Estimated by a model fitted to DFT

4H-SiC, pair made of Cl on the Si site and Al on the Si site by ML-predicted HSE06 (remark: shallow levels aren't counted) => transition level above valence band (-1/-2) 2.91 eV
ferroelectric orthorhombic HfO₂, pair made of H at an interstitial site and F at an interstitial site by surrogate HSE06 (remark: shallow levels aren't counted) => transition level above valence band (+1/0) 0.91 eV